Surrogate-model predictions for known or invented materials (not first-principles results).

Within ML-DFT (r2SCAN), monoclinic Pt4Si in No. 12 is found to have a predicted band gap of 0.00 eV.
rhombohedral RbScSe2 in No. 166 (at T = 300 K) was studied in ML-DFT (r2SCAN), where its isotopically pure lattice thermal conductivity equals 3.5 W/(m K).
Within ML-r2SCAN on a learned potential's paths, zirconium vacancy diffusion in cubic Zr3Rh in No. 223 (path: the easiest) is found to have a migration barrier of 0.37 eV.
Hf-doped Au at 750 K was studied in ML-DFT (r2SCAN), where its free energy of segregation to grain boundaries equals -0.16 eV.